# Approximate values from a learned model

Within ML-r²SCAN, Ti$_{47}$Zr$_{25}$Ta$_{16}$Si$_{12}$ amorphous alloy (at.%) (remark: a learned potential made the glass) is found to have an energy of formation from the elements of -0.07 eV atom⁻¹. monoclinic In$_4$As$_2$S$_3$ (C2, monoclinic) was studied in ML-r²SCAN+rVV10, where its predicted E$_{gap}$ equals 0.95 eV. Within an ML model of a dielectric-dependent hybrid + spin-orbit coupling, β-In0.25Ga1.75O3/β-Al0.75Ga1.25O3 on β-AlGaO3(−201) (remark: this method failed a lab check) is found to have a conduction band offset E$_c$(second layer) − E$_c$(first layer) of 0.73 eV. the monoclinic WMgO$_4$(110) surface (P2/c, monoclinic) (from the bulk band edges) was studied in ML-r²SCAN, where its VBM depth below vacuum equals 8.35 eV. Within ML-HSE06 + spin-orbit coupling, the interface of GaAsSb (Sb fraction 0.8125) with In$_{0.4375}$Al$_{0.1875}$Ga$_{0.375}$As on GaSb(001) (remark: this method failed a lab check) is found to have a valence band offset E$_v$(first layer) − E$_v$(second layer) of 0.44 eV. Ba3MgF8 (I41/acd) was studied in ML-r²SCAN, where its bulk elastic modulus equals 60 GPa. Within ML-r²SCAN+rVV10, tetragonal Hf$_3$Te$_2$(001) on orthorhombic Cu$_3$Sn(100) (remark: this method failed a lab check) is found to have a work of interfacial separation of 0.57 J/m2. Within ML-r²SCAN, orthorhombic ZnLu$_2$Te$_4$ (Pnma, orthorhombic) is found to have a mean κ$_{lat}$ at 300 K with no phonon–isotope scattering (r2SCAN phonon BTE) of 2.25 W/m-K. rhombohedral SnGeTe$_3$ (R$\bar{3}$m, rhombohedral) was studied in ML-r²SCAN+rVV10, where its intraband plasma frequency equals 3.26 eV. tetragonal CdBeSr$_4$Si$_4$O$_{14}$ (P$\bar{4}$2$_1$m, tetragonal) was studied in ML-r²SCAN, where its optical dielectric constant calculated with r2SCAN equals 2.84. Within an ML model of the study of adsorption in HSE06 (starting from r²SCAN+rVV10's structures), the cubic PdMo(100) surface (Fm$\bar{3}$m, cubic) is found to have an E$_{ads}$ of COOH (HSE06) of -1.45 eV. Within ML-r²SCAN, the hexagonal EuCaGe$_6$(20$\bar{2}$1) surface (P6$_3$, hexagonal) is found to have a surface energy σ of 0.60 J/m2. amorphous Al0.7P0.3O1.8 on 4H-SiC was studied in ML-r²SCAN with hybrid band edges (remark: a learned potential made the glass; this method failed a lab check), where its conduction-edge offset (insulator minus the semiconductor) equals 2.14 eV. Within ML-r²SCAN with HSE06's shift, amorphous Bi35Fe32Ti18La15 oxide (remark: a learned potential made the glass; this method failed a lab check) is found to have a predicted Tauc bandgap E$_g$ of 3.59 eV. tetragonal AlZnYCa (P4mm, tetragonal) was studied in ML-r²SCAN, where its predicted E$_{gap}$ equals 0.00 eV. Within ML-r²SCAN, orthorhombic Cr$_2$MnTe$_4$ (Pmm2, orthorhombic) is found to have a predicted E$_{gap}$ of 0.00 eV.